Please note that all values here are machine-learned estimates of the indicated method's results, not actual calculations or measurements. Some random noise has been added.

Based on estimated HSE06, the pair binding energy for neutral defects (energy released on pairing) for the O-Ca pair (O$_{i}$–Ca$_{Si}$) in Si is estimated at 1.7 eV.
The table lists the estimated HSE06 pairing energy (positive = bound) for neutral pair from neutral constituents for a complex of an interstitial boron atom and selenium substituting for oxygen (B$_\text{i}$–Se$_\text{O}$) in theta-Al$_2$O$_3$ as about -1.2 eV.
The predicted binding energy (positive if they attract) (between neutral defects) for Se on Si's site next to interstitial O in diamond cubic Si (Fd-3m), using estimated HSE06, is 0.96 eV.
Modelling an interstitial Mn atom at an interface site in the CoSi2 (fluorite type)/Ge(111) stack (remark: an idealized interface) with estimated r²SCAN, one finds that the segregation energy (dopant energy at the best interface site minus that inside the semiconductor) is about -3.2 eV.
If you need the pairing energy (> 0 is attractive) for neutral pair from neutral constituents for a Co-on-Ge substitution paired with a vacancy on the Si sublattice in zinc-blende Si0.5Ge0.5 (ordered arrangement of the alloy atoms), estimated HSE06 gives 1.5 eV.
According to estimated HSE06, the association energy (positive = bound) for neutral pair from neutral constituents for the Ta-Sc pair (Ta<sub>La</sub>–Sc<sub>La</sub>) in rhombohedral perovskite lanthanum aluminate equals 0.3 eV.
Within the estimated HSE06 approximation, the binding energy (positive if they attract) (between neutral defects) for a pair made of copper at an interstitial site and gold at an interstitial site in 3C-silicon carbide takes the value 2.18 eV.
The estimated HSE06 data give the total complex binding energy (summed formation energies of the neutral constituents minus that of the neutral cluster) for the SnAs3V cluster in Si as about 5.7 eV.
The value we adopt for the estimated r²SCAN dopant segregation energy of a single Se atom replacing Ge at an interface site in the alpha-FeSi2/Ge(001) stack (remark: an idealized interface) is -2.01 eV.
Method: estimated r²SCAN+rVV10; property: relaxed adhesion energy (work per area to split the interface, minimized over which surface keeps the impurity); structure: an overlayer of Ba(110) on N-terminated Ti3AlN(001) (antiperovskite structure) with C at a coverage of 1.62 ML at the buried interface (remark: this method has passed no lab check, and failed one on pairs that react); value: 2.39 J/m^2.
Estimated relaxed work of adhesion for the Ag(111)-on-Si-terminated V3Si(111) (A15 structure) interface carrying 3.5 Cl atoms per square nanometre (remark: not checked against measurements) (estimated r²SCAN): about 0.32 J/m^2.
Estimated r²SCAN+rVV10 predicts the work of separation for the Tl(0001)/Ti-terminated Ti2AlN(0001) (211 MAX structure) stack with 8.1 N atoms per square nanometre between the layers (remark: this method has passed no lab check, and failed one on pairs that react) to be 1.17 J/m^2.
